Formula & Symmetry & System & Method & Result \\
\hline
monoclinic Zn$_{5}$AuF$_{4}$ & No. 8 & - & ML-r2SCAN & cohesive energy per atom 2.9 eV/atom \\
LuZn3Fe5Sn2 & P6/mmm & - & ML-r2SCAN & daylight transmission at 10 nm thickness 26 % \\
Ru2Pt3 & P3m1 & - & ML-r2SCAN & N(E$_{F}$) with SOC 1.1 per eV per atom \\
In14Ga5B5S36 & P4/mmm & - & ML-r2SCAN+rVV10 & density 4.0 g/cm^3 \\
triclinic La$_{2}$MgCrO$_{6}$ & No. 2 & - & ML-r2SCAN+U & volume scaling exponent of the magnetic moment 0.4 \\
Y2Mn2O7 & Fd-3m & at 300 K & ML-r2SCAN+U & κ$_{ph}$ with boundary scattering for 100 nm grains 4.0 W/(m K) \\
tetragonal BaPdAl$_{3}$ & No. 107 & - & ML-r2SCAN & interband ε$_{2}$ at 3 eV 10 \\
triclinic Ba$_{3}$SeS$_{2}$O$_{12}$ & No. 2 & - & ML-r2SCAN shifted to the HSE06 gap & direct absorption coefficient at 589 nm 0 per μm \\
orthorhombic Al$_{3}$Te$_{3}$I & No. 62 & - & ML-r2SCAN+rVV10 & density 4.2 g/cm^3 \\
LaPd4ZnGa2 & R-3m & - & ML-r2SCAN & density 9 g/cm^3 \\
orthorhombic PdZn$_{14}$Au & No. 38 & - & ML-r2SCAN & ħω_p (max) 7.6 eV \\
monoclinic Rb$_{2}$TeI$_{4}$Br$_{2}$ & No. 12 & - & ML-HSE06 & predicted minimum direct band gap 2.3 eV \\